Machine-learning estimates, not calculations

1. CuAu(101) coating on B-terminated ScB2(0001): ML-r2SCAN+rVV10 (remark: this method has passed no lab check, and failed one on pairs that react) W_sep 3.4 J m-2
2. TaSe3(10-2) [P21/m]/Nb3Se4(10-10) [P63/m] interface: ML-r2SCAN+rVV10 W_sep 1.4 J m-2
3. Pd2B(010) [Pnnm]/Gd2BiO2(001) [I4/mmm] interface: ML-r2SCAN+rVV10 W_sep 2.7 J m-2
4. Pt(111) [Fm-3m]/Ba2MgWO6(100) [Fm-3m] interface: ML-r2SCAN+rVV10 (remark: this method failed a lab check: work of separation) W_sep 1.2 J m-2
5. CaTiO3(001) [Pnma]/PtO2(100) [Pnnm] interface: ML-r2SCAN+rVV10 W_sep 2.2 J m-2
6. YNi2(100) [Fd-3m]/HfO2(001) [Pbca] interface: ML-r2SCAN+rVV10 (remark: this method failed a lab check: work of separation) W_sep 2.4 J m-2
7. AcOBr(001) [P4/nmm]/NaF(100) [Fm-3m] interface: ML-r2SCAN+rVV10 W_sep 0.2 J m-2
8. NbP(001) [I41md]/TiSi2(010) [Cmcm] interface: ML-r2SCAN+rVV10 W_sep 4.1 J m-2